crystal & symmetry & functional & result \\
\hline
RbLuSe$_2$(10-11) [R-3m]/AuZn(100) [Pm-3m], coincidence cell 2 & - & ML-r2SCAN+rVV10 & closest atomic contact across the interface 2.5 Å \\
monoclinic FrGdMo$_2$O$_8$ & C2/c & ML-r2SCAN meta-GGA & estimated band gap including spin-orbit coupling 3.8 eV \\
monoclinic Cu$_5$In & C2 & ML-r2SCAN meta-GGA & plasmonic quality factor −ε$_1$/ε$_2$ at 633 nm 2.5 \\
orthorhombic Mg$_2$AlTaN$_4$ & Pmn2$_1$ & ML-r2SCAN meta-GGA & maximum longitudinal piezoelectric voltage coefficient g$_{33}$* 118 mV m/N \\